Approximate values from a learned model for materials that may not exist (not simulated directly)

ML-r2SCAN run on Ag2ScSn2Y (No. 12) finished: visible transmittance T_vis at a film thickness of 10 nm = 23.5 %
ML-r2SCAN run on AlBaIn2 (No. 59) finished: visible transmittance T_vis at a film thickness of 10 nm = 18.2 %
ML-r2SCAN run on Ga3SrY9 (No. 12) finished: visible transmittance T_vis at a film thickness of 10 nm = 28.9 %
ML-r2SCAN run on CNb3Pt (No. 63) finished: visible transmittance T_vis at a film thickness of 10 nm = 19.5 %